Neural-network predictions for materials that may not exist (not first-principles results):

[ML-r²SCAN+D4] Cs₂Ta₃Br₉(201) (space group C2/m): surface energy per unit area = 0.14 J m-2